About these data: all values are estimated by a machine-learned model of the named method and are neither calculated nor measured. Some random noise has been added.

The table lists the ML-predicted HSE06 hybrid DFT stepwise interstitial binding energy for Cl at an interstitial site added to a complex of one vacancy and one Al on adjoining lattice sites in Ge (remark: all defects neutral) as 3.1 eV.
Our ML-predicted HSE06 hybrid DFT estimate of the sequential binding energy (energy with which the preformed neutral cluster holds one further neutral interstitial) for the Co_i defect attached to the Bi4V cluster in Si-I is 0.72 eV.
The ML-predicted HSE06 hybrid DFT interstitial trapping energy (energy before capture minus energy after, neutral charge states throughout) for a vacancy decorated with two In on adjacent substitutional sites in germanium (Ge) after capturing a single Cr interstitial is 1.52 eV.
This section concerns Cl on N's site next to S on N's site in wurtzite GaN (P63mc), whose association energy (positive if bound) for neutral pair from neutral constituents in ML-predicted HSE06 hybrid DFT is about 0.5 eV.
ML-predicted r2SCAN meta-GGA predicts the interface segregation energy for the S-on-Si substitution at the interface of Si(110) with an overlayer of WNi₄ (remark: an idealized interface) to be -2.38 eV.
Checked the ML-predicted HSE06 hybrid DFT association energy for neutral defects (energy cost of separating the pair) for a Co_{Ge}-Bi_{Ge} pair in α-Ge and got 1.1 eV.
Evaluating the binding energy (positive if they attract) (between neutral defects) for the vacancy–Ti complex (V_Cd–Ti_Cd) in CdTe (cadmium telluride) with ML-predicted HSE06 hybrid DFT gives 1.9 eV.
With ML-predicted HSE06 hybrid DFT, the binding energy of the complex (neutral defects, positive = bound) for a defect pair of C in an interstitial position and Fe in an interstitial position in diamond-cubic germanium is 2.41 eV.
Within the ML-predicted HSE06 hybrid DFT approximation, the binding energy (positive if they attract) (between neutral defects) for the V_O-S_O associate in bixbyite indium(III) oxide (#206) takes the value 0.8 eV.
Q: What is the ML-predicted HSE06 hybrid DFT defect-defect binding energy for a defect pair in single-layer MoTe₂ with an adsorbed Au atom next to Na at a site normally held by Te (remark: all defects neutral)? A: 1.79 eV.
